Compound, Space group, Method, Highest phonon frequency [cm-1]
IrPt2, Fm-3m, ML-DFT (r2SCAN), 177
lead zinc molybdenum oxide Pb2ZnMoO6, #146, ML-r2SCAN+U, 806
scandium gallium lithium oxide ScGa2LiO6, #15, ML-r2SCAN+U, 882
AsFO2, #62, ML-r2SCAN+rVV10, 1030
Cs3Sr2PuSe6, C2/m, ML-r2SCAN+rVV10, 195
strontium zinc ruthenium oxide Sr3ZnRu2O9, #194, ML-DFT (r2SCAN), 802
gallium tantalum oxide GaTa3O9, #51, ML-DFT (r2SCAN), 957
Cu7Zr, Fm-3m, ML-DFT (r2SCAN), 252
zirconium zinc oxide ZrZnO4, #12, ML-r2SCAN+U, 1051
Ba10K2O19Si4, #83, ML-DFT (r2SCAN), 974
O8P2ThZr, #1, ML-r2SCAN+U, 1168
GeLi2Te4Zn, #82, ML-r2SCAN+rVV10, 346